Surrogate-model predictions

hexagonal Sc2O2S(0001) on top of 6H SiC(0001)A was studied in ML-r2SCAN+rVV10, where its work of separation equals 3.9 J/m².

rhombohedral CaCN2(01-12) on top of trigonal SrMg2N2(0001) was studied in ML-r2SCAN+rVV10, where its work of separation equals 0.76 J/m².

Within ML-r2SCAN+rVV10, tetragonal TaAs(001) on top of hexagonal Y5Ge3(10-10) is found to have a work of separation of 3.29 J/m².

Within ML-r2SCAN+rVV10, P6/mmm ZrB2(10-11) on Pm-3m TiTc(110) is found to have a work of separation of 4.64 J/m².

F-43m AlSb(110) on I-42d CuAlS2(110) was studied in ML-r2SCAN+rVV10, where its work of separation equals 0.59 J/m².

Within ML-r2SCAN+rVV10, CuZn(110) in contact with quartz-type GeO2(0001) (remark: this method failed a lab check: a work of adhesion's change between two substrates) is found to have a work of separation of 0.4 J/m².

Within ML-r2SCAN+rVV10, hexagonal Ru7B3(10-10) on top of tetragonal ZrS(001) is found to have a work of separation of 2.49 J/m².

monoclinic Ga4GeO8(001) on top of rhombohedral InSe(0001) was studied in ML-r2SCAN+rVV10, where its work of separation equals 0.29 J/m².

Pm-3m MgAg(111) on Fm-3m Co2MnGa(110) was studied in ML-r2SCAN+rVV10, where its work of separation equals 2.46 J/m².

Within ML-r2SCAN+rVV10, hexagonal Nb3S4(10-10) on top of orthorhombic La3TaO7(001) (remark: this method failed a lab check: work of separation) is found to have a work of separation of 1.42 J/m².

Within ML-r2SCAN+rVV10, orthorhombic Ca2Sn(001) on top of β-BaCu4S3(010) is found to have a work of separation of 1 J/m².

Within ML-r2SCAN+rVV10, monoclinic Nb2Se(100) on top of orthorhombic TlI(010) (remark: this method failed a lab check: work of separation) is found to have a work of separation of 0.72 J/m².

Cmcm ScGe2(010) on P42/ncm AuBr(001) was studied in ML-r2SCAN+rVV10 (remark: this method failed a lab check: work of separation), where its work of separation equals 1.46 J/m².

Within ML-r2SCAN+rVV10, rhombohedral GeTe(11-20) on top of PbFCl-type BaHCl(001) is found to have a work of separation of 0.33 J/m².

P6/mmm TaB2(10-12) on P-3m1 SrMg2As2(0001) was studied in ML-r2SCAN+rVV10 (remark: this method failed a lab check: work of separation), where its work of separation equals 1.85 J/m².

cubic TaN(100) on top of rock-salt TbAs(100) was studied in ML-r2SCAN+rVV10, where its work of separation equals 1.37 J/m².

hexagonal AlB2(10-11) on top of orthorhombic V3B4(001) was studied in ML-r2SCAN+rVV10, where its work of separation equals 4.54 J/m².

hexagonal HfB2(0001) on top of orthorhombic Na2PtO2(011) was studied in ML-r2SCAN+rVV10 (remark: this method failed a lab check: work of separation), where its work of separation equals 1.07 J/m².

tetragonal Ni2B(101) on top of cubic PdCu3(100) was studied in ML-r2SCAN+rVV10, where its work of separation equals 3.61 J/m².

Within ML-r2SCAN+rVV10, Pm-3n V3Si(110) on C2/m MgV2O6(001) (remark: this method failed a lab check: work of separation) is found to have a work of separation of 3.09 J/m².

orthorhombic ZrTe5(010) on top of SnSe(100) [Pnma] was studied in ML-r2SCAN+rVV10 (remark: this method failed a lab check: work of separation), where its work of separation equals 0.27 J/m².

Within ML-r2SCAN+rVV10, Pb(001) in contact with YOF(0001) (remark: this method failed a lab check: a work of adhesion's change between two substrates) is found to have a work of separation of 0.32 J/m².

orthorhombic ZrPtGe(101) on top of monoclinic YTaO4(010) was studied in ML-r2SCAN+rVV10 (remark: this method failed a lab check: work of separation), where its work of separation equals 1.08 J/m².

ZrSi2-type HfGe2(010) on top of tetragonal FePt(001) was studied in ML-r2SCAN+rVV10, where its work of separation equals 4.46 J/m².

α-Pt2Si(101) on top of X1-La2SiO5(100) was studied in ML-r2SCAN+rVV10 (remark: this method failed a lab check: work of separation), where its work of separation equals 1.04 J/m².

hcp Os(0001) on top of cubic ScAs(100) was studied in ML-r2SCAN+rVV10, where its work of separation equals 2.57 J/m².

Within ML-r2SCAN+rVV10, bcc Li(100) on top of orthorhombic ScSi(001) is found to have a work of separation of 1.54 J/m².

Within ML-r2SCAN+rVV10, I-4 Cu2ZnSnS4(001) on I4/mmm Ba4Sb2O(001) is found to have a work of separation of 1.34 J/m².

Within ML-r2SCAN+rVV10, Be(0001) in contact with rutile-type SiO2(110) (remark: this method failed a lab check: a work of adhesion's change between two substrates) is found to have a work of separation of 0.77 J/m².

Within ML-r2SCAN+rVV10, orthorhombic Ba3P4(010) on top of cubic SrTiO3(100) is found to have a work of separation of 1 J/m².

Within ML-r2SCAN+rVV10, Fddd TiGe2(010) on R-3m B13C2(01-12) is found to have a work of separation of 2.93 J/m².

Within ML-r2SCAN+rVV10, R-3m MoB2(10-14) on Pm-3m PrB6(111) is found to have a work of separation of 2.31 J/m².